compound & space group & theory & intensity reflection coefficient at 650 nm [%] \\
\hline
In5Sb3 & P63/mcm & ML-r2SCAN+rVV10 & 71.4 \\
Ni$_{5}$AlPt & P4/mmm & ML-r²SCAN & 67.0 \\
Ca$_{5}$Ag$_{4}$Au & P4/mmm & ML-r²SCAN & 66.3 \\
Sc$_{4}$InTc$_{8}$PbC$_{4}$ & P4/mmm & ML-r²SCAN & 49.4 \\
CuAlSn2 & Cmmm & ML-r²SCAN & 77.6 \\
MgPd3Pt14Rh4 & Cmmm & ML-r²SCAN & 76.5 \\
Ti$_{4}$Ni$_{3}$Zn & R-3m & ML-r²SCAN & 41.6 \\
Sc$_{3}$Mn$_{2}$Ni$_{2}$As$_{3}$ & P4/m & ML-r²SCAN & 47.1 \\
GeTa5 & P21/m & ML-r²SCAN & 57.5 \\
YSnSe & P4/nmm & ML-r2SCAN+rVV10 & 48.8 \\
Y$_{8}$Si$_{2}$Sb$_{3}$AsSe$_{2}$ & C222 & ML-r²SCAN & 37.3 \\
SrZrC$_{4}$P$_{4}$ & P4/mmm & ML-r²SCAN & 30.8 \\
Hf$_{3}$Al$_{3}$Si$_{8}$Ag$_{6}$Ir$_{6}$ & R3m & ML-r²SCAN & 48.2 \\
SrPt$_{10}$P$_{6}$ & Pnma & ML-r²SCAN & 52.0 \\
La$_{2}$PtZn$_{3}$Ga$_{4}$ & P-4m2 & ML-r²SCAN & 59.0 \\
Ti$_{3}$NbSi$_{4}$ & Pmmm & ML-r²SCAN & 50.6 \\
YZnIn & P6$_{3}$/mmc & ML-r²SCAN & 51.4 \\
Au$_{2}$GaO & R3m & ML-r²SCAN & 54.1 \\
La$_{2}$AgMn$_{3}$Ge$_{4}$ & P-4m2 & ML-r²SCAN & 50.0 \\
Ba$_{4}$Pd$_{3}$Ga & Pmm2 & ML-r²SCAN & 46.0 \\
ScGa$_{7}$Au$_{2}$Se$_{2}$ & Cm & ML-r²SCAN & 58.6 \\
InSn$_{3}$GeTe$_{5}$ & R3m & ML-r2SCAN+rVV10 & 68.9 \\
ScPt$_{2}$In$_{7}$ & I4/mmm & ML-r²SCAN & 61.6 \\
BaZn$_{2}$GaBi$_{2}$ & Cmcm & ML-r²SCAN & 60.5 \\
BaMg$_{9}$Pt$_{3}$ & C2/m & ML-r²SCAN & 71.9 \\
Cd$_{3}$Se$_{4}$ & Fd-3m & ML-r²SCAN & 17.1 \\
Hf$_{2}$SnC (hafnium tin carbide) & R3m & ML-r²SCAN & 47.4 \\
Sr$_{2}$ZrIn$_{6}$SiPd$_{6}$Ru & I4/mmm & ML-r²SCAN & 58.9 \\
TiV$_{6}$Ge$_{6}$ & P6/mmm & ML-r²SCAN & 51.8 \\
Gd$_{3}$SnO & I4/mmm & ML-r2SCAN+rVV10 & 44.4 \\
Cd$_{3}$Si$_{4}$ & Immm & ML-r²SCAN & 49.8 \\
Ag2Zn2Ga3 & C2/m & ML-r²SCAN & 78.3 \\